Rough figures, taken from calculations and perturbed at random.

Method: approximate r2SCAN with HSE06 band edges; property: Schottky barrier Φ_n; structure: the ZnO (0001)–ReB2 interface (remark: this method failed its lab check); value: -1.82 eV.
The unrelaxed work of separation that approximate DFT (r2SCAN) assigns to GaIn in contact with amorphous SiO2 (remark: a learned potential made the glass) is about 0.32 J/m2.
Method: approximate hybrid DFT (HSE06); property: metastable (+2/+1) level relative to the valence band maximum; structure: a substitutional fluorine impurity at the oxygen site complexed with a substitutional nitrogen impurity at the oxygen site in monoclinic ZrO2 (P2_1/c); value: 1.86 eV.
For a system consisting of a Σ19(331) grain boundary in Cu with S for its roomy atom, the approximate LDA (VASP, on a learned potential's structure, mesh ang: 32) GB segregation energy E_seg per defect is about -0.7 eV.
Using approximate r2SCAN+rVV10 with HSE06 band edges, we find that the conduction band lineup (HfSSe measured from WSTe) for a HfSSe/WSTe heterobilayer (remark: unreliable, as it has next to no gap) is -2.16 eV.
The minimum segregation energy obtained with approximate DFT (r2SCAN) for cobalt in tungsten at 900 K is about -1.5 eV.
Our approximate r2SCAN with hybrid band edges, after melting in r2SCAN estimate of the hole injection barrier for amorphous ZrO2 deposited on Si (remark: this method failed its lab check) is 3.3 eV.
In this work, the valence band lineup (Ge measured from Si0.59375Ge0.40625) for Ge/Si0.59375Ge0.40625 on Si0.25Ge0.75(001) at the approximate HSE06 + spin-orbit coupling level is 0.76 eV.
Density functional theory with approximate hybrid DFT (HSE06) puts the E_seg (from bulk Si) for interstitial hydrogen at the interface of germanium grown on (001)-oriented silicon (1.69×10¹⁴ atoms/cm²) at -0.08 eV.
Our approximate hybrid DFT (HSE06) estimate of the (−1/−2) level relative to the valence band maximum for a substitutional nitrogen impurity at the oxygen site complexed with an oxygen vacancy in HfZrO4 (Pc, chemically ordered alloy) (remark: a level of N_O–v_O may be missing) is about 5.33 eV.
Note that the approximate HSE06 + spin-orbit coupling segregation energy relative to the bulk for a substitutional selenium impurity at the amorphous-Co0.50Si0.50-on-Si contact (sample 2, atomic plane 2, Si site 4, first shell of 1 Co and 4 Si) is -2.1 eV.
The value we adopt for the approximate r2SCAN+rVV10 with HSE06 band edges valence band lineup (Bi2Te3 measured from BiOCl) of a BiOCl/Bi2Te3 heterobilayer (remark: this method failed a lab check: barrier for holes) is about 2.84 eV.
The interface separation energy obtained with approximate r2SCAN+rVV10 for Fd-3m HfMo2(111) on Fm-3m Au(111) is 4.1 J/m2.
